Predictions of a model fitted to DFT for known or invented materials (not simulated directly).

ML-r²SCAN+rVV10 predicts that glassy SiO<sub>2</sub>-BaO-ZrO<sub>2</sub> (molar ratio 63:25:12) (remark: a learned potential made the glass) has a formation energy E<sub>f</sub> of -3.18 eV atom⁻¹. ML-r²SCAN predicts that Li4Ba3Si2N6 (C2/m) (remark: without LO-TO splitting) has an ω<sub>max</sub>(Γ) of 826 1/cm. ML-r²SCAN predicts that Zr and Ti on each other's sites in Zr3TiSn2 (Ibam) (charge: 0) has a defect formation energy E<sub>form</sub> of a closely spaced antisite pair of 0.44 eV. ML-r²SCAN gives UNi<sub>2</sub>Ge<sub>2</sub> (P4/mmm) a bulk modulus K of 134 GPa.